Properties predicted by machine learning for known or invented materials:

crystal  theory  estimated second layer's gap [eV]
InP–GaAs1−xSbx (x = 0.9375) heterointerface on InAs(001)  ML-HSE06 with spin–orbit coupling  0.545
CdS–Cd0.125Mg0.875S0.4375Se0.5625 heterointerface on InP(110)  ML-HSE06 with spin–orbit coupling  3.34
Si1−xGex (x = 0.3125)–InxAl1−xAs (x = 0.5625) heterointerface on InP(001)  ML-HSE06 with spin–orbit coupling  1.29
In0.125Al0.875As0.625Sb0.375–InP heterointerface on AlAs0.55Sb0.45(001)  ML-HSE06 with spin–orbit coupling  1.36
Si1−xGex (x = 0.21875)–In0.5Al0.5As0.875Sb0.125 heterointerface on In0.9375Al0.0625P(001)  ML-HSE06 with spin–orbit coupling  1.19
InAs–InxAl1−xAs (x = 0.3125) heterointerface on InAs(110)  ML-HSE06 with spin–orbit coupling  1.00
ZnSe1−xTex (x = 0.25)–In0.3125Al0.6875As0.9375P0.0625 heterointerface on AlAs0.55Sb0.45(001)  ML-HSE06 with spin–orbit coupling  1.76
In0.125Al0.875As0.625Sb0.375/In0.4375Ga0.5625As0.5625P0.4375 on InP(001)  ML-HSE06 with spin–orbit coupling  0.95
InxGa1−xSb (x = 0.5)–InxAl1−xP (x = 0.25) heterointerface on In0.1875Ga0.8125P(001)  ML-HSE06 with spin–orbit coupling  2.16
In0.125Al0.125Ga0.75As/Al0.1875Ga0.8125As on GaAs(110)  ML-HSE06 with spin–orbit coupling  1.53
AlxGa1−xAs (x = 0.8125)–Al0.1875Ga0.8125As0.75P0.25 heterointerface on GaAs(001)  ML-HSE06 with spin–orbit coupling  1.72
In0.5Ga0.5As0.9375Sb0.0625–InxAl1−xSb (x = 0.0625) heterointerface on InAs0.9375P0.0625(001)  ML-HSE06 with spin–orbit coupling  1.33
GaSb–InxGa1−xAs (x = 0.75) heterointerface on GaAs(001)  ML-HSE06 with spin–orbit coupling  0.494
GaAs1−xSbx (x = 0.75)–InxGa1−xP (x = 0.25) heterointerface on InP(001)  ML-HSE06 with spin–orbit coupling  1.16
Si1−xGex (x = 0.09375)–Si1−xGex (x = 0.5625) heterointerface on Ge(110)  ML-HSE06 with spin–orbit coupling  0.89
MgS0.875Te0.125/GaAs0.1875P0.8125 on InP(001)  ML-HSE06 with spin–orbit coupling  0.90